Machine-learning estimates, not calculations

| formula | symmetry | case | theory | result |
|---|---|---|---|---|
| wurtzite ZnO | - | carbon replacing zinc complexed with magnesium replacing zinc (CZn–MgZn) | ML-estimated HSE06 hybrid DFT | pairing energy (> 0 is attractive) for C_{Zn} (q = +2) + Mg_{Zn} (q = 0) ⇌ (C_{Zn}-Mg_{Zn}) (q = +2) 0.16 eV |
| alpha-Al₂O₃ | - | lithium replacing aluminum complexed with tellurium replacing oxygen (LiAl–TeO) | ML-estimated HSE06 hybrid DFT | pairing energy (> 0 is attractive) for Fermi level in the middle of the gap 0.6 eV |
| wurtzite AlN | P63mc | Si on Al's site next to interstitial Cl | ML-predicted HSE06 hybrid DFT | pairing energy (> 0 is attractive) for Si_{Al} (q = +1) + Clᵢ (q = +1) ⇌ (Si_{Al}-Clᵢ) (q = +2) -0.46 eV |
| C-type Sc₂O₃ | - | iron replacing scandium complexed with antimony replacing scandium (FeSc–SbSc) | ML-HSE06 hybrid DFT | pairing energy (> 0 is attractive) for Fe_{Sc} (q = -1) + Sb_{Sc} (q = +2) ⇌ (Fe_{Sc}-Sb_{Sc}) (q = +1) 0.81 eV |
| C | Fd-3m | Ag on C's site next to Al on C's site | estimated HSE06 hybrid DFT | pairing energy (> 0 is attractive) for Fermi level at the conduction band minimum -1.34 eV |
| ferroelectric orthorhombic HfO₂ | - | manganese replacing hafnium complexed with silicon replacing hafnium (MnHf–SiHf) | ML-HSE06 hybrid DFT | pairing energy (> 0 is attractive) for neutral defects 0.34 eV |
| diamond-cubic Ge | Fd3̄m | substitutional gallium impurity complexed with a substitutional palladium impurity (GaGe–PdGe) | ML-predicted HSE06 hybrid DFT | pairing energy (> 0 is attractive) for neutral defects 0.58 eV |
| alpha-GaN | - | lanthanum replacing gallium complexed with silicon replacing gallium (LaGa–SiGa) | ML-HSE06 hybrid DFT | pairing energy (> 0 is attractive) for Fermi level in the middle of the gap 0.21 eV |
| h-BN | P63/mmc | Be on B's site next to interstitial F | ML-HSE06 hybrid DFT | pairing energy (> 0 is attractive) for Be_{B} (q = -1) + Fᵢ (q = +1) ⇌ (Be_{B}-Fᵢ) (q = 0) 2.26 eV |
| hexagonal La2O3 | P-3m1 | Ga on O's site next to N on O's site | ML-estimated HSE06 hybrid DFT | pairing energy (> 0 is attractive) for Ga_{O} (q = -3) + N_{O} (q = -1) ⇌ (Ga_{O}-N_{O}) (q = -4) -0.14 eV |
| zinc-blende SiGe | F-43m | interstitial H next to interstitial Li, an ordered alloy | surrogate HSE06 hybrid DFT | pairing energy (> 0 is attractive) for Hᵢ (q = -1) + Liᵢ (q = +1) ⇌ (Hᵢ-Liᵢ) (q = 0) 0.79 eV |
| m-ZrO₂ | - | hafnium replacing zirconium complexed with zinc replacing zirconium (HfZr–ZnZr) | ML-estimated HSE06 hybrid DFT | pairing energy (> 0 is attractive) for Hf_{Zr} (q = 0) + Zn_{Zr} (q = -1) ⇌ (Hf_{Zr}-Zn_{Zr}) (q = -1) 0.05 eV |
| fluorite CaF₂ | - | tantalum replacing calcium complexed with a lithium interstitial (Ta_{Ca}–Liᵢ) | ML-predicted HSE06 hybrid DFT | pairing energy (> 0 is attractive) for neutral defects 1.79 eV |
| zircon-type HfSiO₄ | - | sodium replacing silicon complexed with a sodium interstitial (Na_{Si}–Naᵢ) | surrogate HSE06 hybrid DFT | pairing energy (> 0 is attractive) for Na_{Si} (q = 0) + Naᵢ (q = +1) ⇌ (Na_{Si}-Naᵢ) (q = +1) 0.96 eV |
| β-Si₃N₄ | P6₃/m | lutetium replacing silicon complexed with titanium replacing silicon (LuSi–TiSi) | ML-predicted HSE06 hybrid DFT | pairing energy (> 0 is attractive) for Lu_{Si} (q = 0) + Ti_{Si} (q = 0) ⇌ (Lu_{Si}-Ti_{Si}) (q = 0) 0.23 eV |
| 2H-WSe₂ | - | carbon replacing tungsten complexed with a tungsten vacancy (CW–VW) | ML-predicted HSE06 hybrid DFT | pairing energy (> 0 is attractive) for C_{W} (q = -1) + V_{W} (q = -1) ⇌ (C_{W}-V_{W}) (q = -2) 0.69 eV |